Estimated by a model fitted to DFT

According to surrogate r2SCAN+rVV10, P63/mmc Pt2Si3(10-10) on Cmcm ScGe(010) has an interfacial work of separation of 2.24 J m⁻².
According to surrogate r2SCAN+rVV10, orthorhombic LaRh(010) on top of rock-salt NiO(100) (remark: this method failed a lab check: work of separation) has an interfacial work of separation of 1.21 J m⁻².
At the surrogate r2SCAN+rVV10 level, tetragonal Ni2B(110) on top of trigonal CaMg2N2(0001) (remark: this method failed a lab check: work of separation) shows an interfacial work of separation of 1.96 J m⁻².
At the surrogate r2SCAN+rVV10 level, tetragonal W2B(001) on top of face-centered cubic Al(100) shows an interfacial work of separation of 4.69 J m⁻².
According to surrogate r2SCAN+rVV10, ZrSiO4(101) covered by Al3Sc(111) (remark: this method failed a lab check: a work of adhesion's change between two substrates) has an interfacial work of separation of 1.29 J m⁻².
At the surrogate r2SCAN+rVV10 level, cubic NbO(110) on top of cubic YMg(110) shows an interfacial work of separation of 2.06 J m⁻².
According to surrogate r2SCAN+rVV10, Fddd SrN6(011) on I4/mmm XeF2(101) has an interfacial work of separation of 0.32 J m⁻².
According to surrogate r2SCAN+rVV10, rhombohedral Pt3Te4(0001) on top of tetragonal PdSe(100) (remark: this method failed a lab check: work of separation) has an interfacial work of separation of 0.68 J m⁻².
At the surrogate r2SCAN+rVV10 level, IrSi(011) covered by AgMg(110) (remark: this method has passed no lab check, and failed one on pairs that react) shows an interfacial work of separation of 2.49 J m⁻².
At the surrogate r2SCAN+rVV10 level, C49-structured TiSi2(111) covered by Ir(111) (remark: this method has passed no lab check, and failed one on pairs that react) shows an interfacial work of separation of 4.2 J m⁻².
According to surrogate r2SCAN+rVV10, CsCl-type VTc(110) on top of hexagonal WC(10-10) has an interfacial work of separation of 5.92 J m⁻².
At the surrogate r2SCAN+rVV10 level, Im-3m Mo(100) on I-42d AgGaS2(110) (remark: this method failed a lab check: work of separation) shows an interfacial work of separation of 2.89 J m⁻².
According to surrogate r2SCAN+rVV10, face-centered cubic Pb(100) on top of hexagonal Ru2B3(10-11) has an interfacial work of separation of 1.85 J m⁻².
At the surrogate r2SCAN+rVV10 level, P4/nmm TaMoN(001) on Fm-3m DyH2(110) shows an interfacial work of separation of 1.64 J m⁻².
At the surrogate r2SCAN+rVV10 level, rhombohedral Ti5Al2C3(0001) on top of cementite-type Cr3C(010) shows an interfacial work of separation of 5.5 J m⁻².
According to surrogate r2SCAN+rVV10, orthorhombic PtGe2(101) on top of monoclinic HfSe3(001) (remark: this method failed a lab check: work of separation) has an interfacial work of separation of 0.62 J m⁻².
According to surrogate r2SCAN+rVV10, LaScO3(001) covered by Ca(001) (remark: this method failed a lab check: a work of adhesion's change between two substrates) has an interfacial work of separation of 1.22 J m⁻².
According to surrogate r2SCAN+rVV10, P63/mmc Tm(0001) on P4/mbm Mo3B2(100) has an interfacial work of separation of 4.06 J m⁻².
According to surrogate r2SCAN+rVV10, hexagonal MoP(10-11) on top of TaN(10-10) [P-6m2] has an interfacial work of separation of 2.5 J m⁻².
According to surrogate r2SCAN+rVV10, cubic HfO2(111) on top of cubic SrSe(100) has an interfacial work of separation of 0.59 J m⁻².
At the surrogate r2SCAN+rVV10 level, P6/mmm LaZn5(10-10) on P21/c La2Si2O7(001) (remark: this method failed a lab check: work of separation) shows an interfacial work of separation of 1.32 J m⁻².
At the surrogate r2SCAN+rVV10 level, cubic Ca3BiN(100) on top of rhombohedral Ga2O3(10-11) shows an interfacial work of separation of 2.31 J m⁻².
At the surrogate r2SCAN+rVV10 level, cubic Fe4N(100) on top of tetragonal PbClF(001) (remark: this method failed a lab check: work of separation) shows an interfacial work of separation of 0.97 J m⁻².
At the surrogate r2SCAN+rVV10 level, hexagonal NbN(10-10) on top of cubic YIr2(111) shows an interfacial work of separation of 2.81 J m⁻².